Surrogate-model predictions

Hf(0001)–ZnWO4(010) interface; surrogate r2SCAN+rVV10 (remark: this method failed a lab check: a work of adhesion's change between two substrates); interfacial work of separation: 2.8 J/m2
Pm-3m LaCd(110) on P-6m2 InSe(0001); surrogate r2SCAN+rVV10 (remark: this method failed a lab check: work of separation); interfacial work of separation: 1.1 J/m2
CaSnO3(10-14) [R-3] on top of GdScO3(001) [Pnma]; surrogate r2SCAN+rVV10; interfacial work of separation: 2.4 J/m2
V3Ge(100) [Pm-3n] on top of NdCd(111) [Pm-3m]; surrogate r2SCAN+rVV10; interfacial work of separation: 2.8 J/m2
P4/mbm Nb3B2(110) on Fm-3m NaCl(110); surrogate r2SCAN+rVV10 (remark: this method failed a lab check: work of separation); interfacial work of separation: 0.8 J/m2
Ir(111) [Fm-3m] on top of W(100) [Im-3m]; surrogate r2SCAN+rVV10; interfacial work of separation: 6.2 J/m2
ZrTe3(001) [P21/m] on top of GeO2(10-10) [P3121]; surrogate r2SCAN+rVV10 (remark: this method failed a lab check: work of separation); interfacial work of separation: 0.5 J/m2
IrO2(101) [P42/mnm] on top of CaMg2N2(0001) [P-3m1]; surrogate r2SCAN+rVV10 (remark: this method failed a lab check: work of separation); interfacial work of separation: 1.5 J/m2
P6/mmm NdGa2(10-12) on Pm-3m MgAg(110); surrogate r2SCAN+rVV10; interfacial work of separation: 1.7 J/m2
Ga2O3(100) [C2/m] on top of Ca4Bi2O(001) [I4/mmm]; surrogate r2SCAN+rVV10; interfacial work of separation: 0.7 J/m2
P-421c Pd4Se(100) on Fm-3m Pd(110); surrogate r2SCAN+rVV10; interfacial work of separation: 3.4 J/m2
Fm-3m SrO(100) on Fm-3m NaBr(100); surrogate r2SCAN+rVV10; interfacial work of separation: 0.4 J/m2